Rough figures, taken from calculations and perturbed at random

When Be incorporated on the Ga sublattice paired with Cl incorporated on the O sublattice in monoclinic Ga2O3 is calculated with approximate HSE06, the binding energy (positive if they attract) (Be_Ga(0) + Cl_O(+1) → Be_Ga–Cl_O(+1)) is 1.05 eV.
We ran approximate HSE06 on Hf incorporated on the Si sublattice paired with a Si-on-N antisite in beta-Si3N4 [P63/m] and found that its binding energy (positive if they attract) (Hf_Si(-1) + Si_N(-1) → Hf_Si–Si_N(-2)) is 0 eV.
We ran approximate HSE06 on C on Si's site next to interstitial F in α-quartz SiO2 [P3221] (remark: C_Si–F_i(0) can rearrange into a lower defect; C_Si–F_i can rearrange into a lower defect; F_i can rearrange into a lower defect) and found that its binding energy (positive if they attract) (C_Si(0) + F_i(0) → C_Si–F_i(0)) is 0.94 eV.
We ran approximate HSE06 on Ga incorporated on the Zn sublattice paired with S incorporated on the O sublattice in wurtzite ZnO and found that its binding energy (positive if they attract) (Ga_Zn(+1) + S_O(0) → Ga_Zn–S_O(+1)) is -0.66 eV.
When Al incorporated on the Hf sublattice paired with C incorporated on the O sublattice in HfZrO4 [Pc] (ordered mixed crystal) is calculated with approximate HSE06, the binding energy (positive if they attract) (Al_Hf(-1) + C_O(-2) → Al_Hf–C_O(-3)) is -0.41 eV.
When Zn incorporated on the Al sublattice paired with interstitial Cu in corundum (Al2O3) is calculated with approximate HSE06 (remark: Zn_Al–Cu_i can rearrange into a lower defect), the binding energy (positive if they attract) (between neutral defects) is 7.49 eV.
We ran approximate HSE06 on Hf incorporated on the In sublattice paired with Mo incorporated on the In sublattice in bixbyite In2O3 [Ia-3] and found that its binding energy (positive if they attract) (Hf_In(+1) + Mo_In(+2) → Hf_In–Mo_In(+3)) is -0.55 eV.
We ran approximate HSE06 on B incorporated on the Si sublattice paired with interstitial H in zinc blende SiGe (ordered mixed crystal) (remark: B_Si–H_i(0) can rearrange into a lower defect; B_Si(-1) can rearrange into a lower defect) and found that its binding energy (positive if they attract) (Fermi level at mid-gap) is 0.84 eV.
When interstitial H paired with interstitial O in 4H-SiC [P63mc] is calculated with approximate HSE06, the binding energy (positive if they attract) (Fermi level at the conduction band's bottom) is -0.33 eV.
We ran approximate HSE06 on Si incorporated on the Ge sublattice paired with an O-site vacancy in argutite (GeO2) and found that its binding energy (positive if they attract) (Fermi level at the valence band's top) is 0.08 eV.
We ran approximate HSE06 on Cl incorporated on the Te sublattice paired with Cl incorporated on the Te sublattice in zinc blende CdTe and found that its binding energy (positive if they attract) (Cl_Te(+1) + Cl_Te(+1) → Cl_Te–Cl_Te(+2)) is -0.15 eV.
We ran approximate HSE06 on Sn incorporated on the In sublattice paired with a Ga-site vacancy in InGaZnO4 [P2/m] (ordered mixed crystal) (remark: v_Ga can rearrange into a lower defect) and found that its binding energy (positive if they attract) (Sn_In(+1) + v_Ga(-3) → Sn_In–v_Ga(-2)) is 0.99 eV.
When an Y-site vacancy paired with interstitial H in cubic Y2O3 [Ia-3] is calculated with approximate HSE06 (remark: the host may rearrange around v_Y–H_i(+2); the host may rearrange around v_Y(+1)), the binding energy (positive if they attract) (v_Y(+1) + H_i(+1) → v_Y–H_i(+2)) is 0.97 eV.
We ran approximate HSE06 on As on N's site next to Li on Ga's site in wurtzite GaN [P63mc] (remark: As_N–Li_Ga can rearrange into a lower defect) and found that its binding energy (positive if they attract) (As_N(+1) + Li_Ga(0) → As_N–Li_Ga(+1)) is 2.81 eV.
We ran approximate HSE06 on Ge on Zr's site next to Ta on Zr's site in monoclinic ZrO2 [P21/c] (remark: some electrons of Ge_Zr–Ta_Zr(-2) may be the host's own) and found that its binding energy (positive if they attract) (Ge_Zr(-2) + Ta_Zr(0) → Ge_Zr–Ta_Zr(-2)) is 0.27 eV.
We ran approximate HSE06 on an As-on-Ga antisite paired with B incorporated on the Ga sublattice in zinc blende GaAs [F-43m] and found that its binding energy (positive if they attract) (Fermi level at mid-gap) is 0.33 eV.
We ran approximate HSE06 on Si on Al's site next to Ti on Al's site in wurtzite AlN [P63mc] and found that its binding energy (positive if they attract) (Si_Al(+1) + Ti_Al(-1) → Si_Al–Ti_Al(0)) is 0.42 eV.
When N incorporated on the P sublattice paired with an In-site vacancy in zinc blende InP [F-43m] is calculated with approximate HSE06 (remark: N_P–v_In(+3) can rearrange into a lower defect; the host may rearrange around N_P–v_In(+3); N_P–v_In can rearrange into a lower defect; v_In(0) can rearrange into a lower defect; the host may rearrange around v_In(0); v_In can rearrange into a lower defect), the binding energy (positive if they attract) (N_P(0) + v_In(0) + 3 h⁺ → N_P–v_In(+3)) is 1.8 eV.
When F on O's site next to N on O's site in MgO [Fm-3m] is calculated with approximate HSE06, the binding energy (positive if they attract) (between neutral defects) is 5.08 eV.
We ran approximate HSE06 on Ba on Hf's site next to Sr on Hf's site in monoclinic HfO2 [P21/c] (remark: the host may rearrange around Ba_Hf(0)) and found that its binding energy (positive if they attract) (Ba_Hf(0) + Sr_Hf(-2) → Ba_Hf–Sr_Hf(-2)) is 0.63 eV.
When Si incorporated on the B sublattice paired with Si incorporated on the B sublattice in cubic BN is calculated with approximate HSE06, the binding energy (positive if they attract) (Fermi level at the valence band's top) is -0.87 eV.
We ran approximate HSE06 on a substitutional Ga dopant paired with interstitial Co in diamond cubic Si and found that its binding energy (positive if they attract) (between neutral defects) is 1.92 eV.
We ran approximate HSE06 on O incorporated on the As sublattice paired with an Al-site vacancy in B3 AlAs (remark: v_Al can rearrange into a lower defect) and found that its binding energy (positive if they attract) (O_As(+1) + v_Al(-2) → O_As–v_Al(-1)) is 1.81 eV.
We ran approximate HSE06 on O on N's site next to interstitial H in Si2N2O [Cmc21] (remark: the host may rearrange around O_N–H_i(-2)) and found that its binding energy (positive if they attract) (O_N(-1) + H_i(-1) → O_N–H_i(-2)) is 0.21 eV.
When Cl incorporated on the Se sublattice paired with interstitial H in 2H-WSe2 is calculated with approximate HSE06, the binding energy (positive if they attract) (Cl_Se(+1) + H_i(+1) → Cl_Se–H_i(+2)) is -0.18 eV.
We ran approximate HSE06 on N incorporated on the O sublattice paired with Nb incorporated on the Sn sublattice in rutile SnO2 [P42/mnm] and found that its binding energy (positive if they attract) (Fermi level at mid-gap) is 0.11 eV.
When N incorporated on the O sublattice paired with an O-site vacancy in hafnon (HfSiO4) is calculated with approximate HSE06 (remark: the host may rearrange around N_O–v_O(+6); N_O–v_O(+6) may not be converged), the binding energy (positive if they attract) (N_O(+4) + v_O(+2) → N_O–v_O(+6)) is -1 eV.
We ran approximate HSE06 on Sr on La's site next to a vacancy of La in rhombohedral LaAlO3 [R-3c] (remark: Sr_La–v_La(0) has rearranged away from the named sites; the host may rearrange around Sr_La–v_La(0)) and found that its binding energy (positive if they attract) (between neutral defects) is 0.95 eV.
We ran approximate HSE06 on Si on Sc's site next to a vacancy of Sc in cubic Sc2O3 [Ia-3] (remark: the host may rearrange around Si_Sc–v_Sc(+2); the host may rearrange around v_Sc(+1)) and found that its binding energy (positive if they attract) (Si_Sc(+1) + v_Sc(+1) → Si_Sc–v_Sc(+2)) is 1.14 eV.
When Ga incorporated on the Sn sublattice paired with Na incorporated on the Sn sublattice in α-SnO [P4/nmm] is calculated with approximate HSE06, the binding energy (positive if they attract) (Fermi level at the conduction band's bottom) is -0.03 eV.
We ran approximate HSE06 on Cl incorporated on the Se sublattice paired with a Zn-site vacancy in zinc blende ZnSe [F-43m] and found that its binding energy (positive if they attract) (between neutral defects) is 2.86 eV.
When B on Be's site next to a vacancy of Be in wurtzite BeO [P63mc] is calculated with approximate HSE06, the binding energy (positive if they attract) (B_Be(-1) + v_Be(-2) → B_Be–v_Be(-3)) is -0.58 eV.